None of the values below was calculated or measured; each is a machine-learned estimate of what the named method would yield. Some random noise has been added.

Density functional theory with estimated r2SCAN puts the dopant segregation energy (positive if the dopant prefers the semiconductor interior to every interface site) for an interstitial niobium atom at the Ge(110) face beneath a layer of In (remark: an idealized interface) at about -2.3 eV.
The segregation energy (negative when the best interface site is more stable than a site inside the semiconductor) for an interstitial ruthenium atom where Lu meets Si(110) (remark: an idealized interface), according to estimated r2SCAN, is -3.4 eV.
For the solute segregation energy (energy with the dopant at its preferred interface site less that with it in the semiconductor) for interstitial manganese sitting between the Al (fcc) film and the Si(111) surface (remark: an idealized interface), the estimated r2SCAN value is -2.11 eV.
Note on an interstitial scandium atom at the Ge(111) face beneath a layer of C₄₉-TiSi₂ (remark: an idealized interface): best-site segregation energy with estimated r2SCAN is -1.2 eV.
Question: For a single tin atom replacing Si at the interface that Si(001) forms with TiAl₃ (remark: an idealized interface), what is the interfacial dopant segregation energy in estimated r2SCAN? Answer: -0.2 eV.
Here the segregation energy (energy change on moving the dopant from inside the semiconductor to its most stable interface site) for the Cu_i defect at the junction of Ag and Ge(001) (remark: an idealized interface) is given by estimated r2SCAN as -1.08 eV.
Result for zinc at a site normally held by Si sitting between the VN film and the Si(001) surface (remark: an idealized interface), estimated r2SCAN level, segregation energy (best interface site versus semiconductor bulk, negative values favour pile-up): about -0.8 eV.
For reference, the estimated r2SCAN dopant segregation energy (positive if the dopant prefers the semiconductor interior to every interface site) for an interstitial iron atom located at the Ge(001)/MgGa₂ boundary (remark: an idealized interface) is -2.7 eV.
Applied to the tellurium-on-Si substitution at the interface of Sb on Si(111) (remark: an idealized interface), estimated r2SCAN gives the segregation energy (dopant energy at the best interface site minus that inside the semiconductor) as about -1.7 eV.
In the estimated r2SCAN description of one manganese atom in an interstitial position at the ScGe (CrB type)/Ge(001) interface (remark: an idealized interface), the segregation energy (dopant energy at the best interface site minus that inside the semiconductor) is -2.6 eV.
According to estimated r2SCAN, the interfacial dopant segregation energy for substitutional antimony at the plane of contact between Sb and Si(001) (remark: an idealized interface) equals -0.9 eV.
This section concerns RuO₂ on SiGe(110) with one beryllium atom in place of a host Si atom at the interface (remark: an idealized interface), whose segregation energy (energy change on moving the dopant from inside the semiconductor to its most stable interface site) in estimated r2SCAN is -1.6 eV.
Estimated r2SCAN predicts the interfacial segregation energy for interstitial boron at an interface site in the ZrW₂ (relaxed from COD 1540828)/Si(001) stack (remark: an idealized interface) to be -3.85 eV.
Evaluating the segregation energy (minimum dopant energy over interface sites minus its energy within the semiconductor) for a single aluminum atom replacing Ge where Ca₂In (relaxed from COD 7222694) meets Ge(110) (remark: an idealized interface) with estimated r2SCAN gives -0.8 eV.
The predicted best-site segregation energy for an interface between amorphous Al₂Hf₂O₇ and Si(001) containing substitutional arsenic on the Si site (remark: an idealized interface; a learned potential made the glass), using estimated r2SCAN, is -0.52 eV.
The estimated r2SCAN prediction for the dopant segregation energy of Zr₂Si (relaxed from COD 2310931) on Si(111) with a single cobalt interstitial at the interface (remark: an idealized interface) is -2.0 eV.
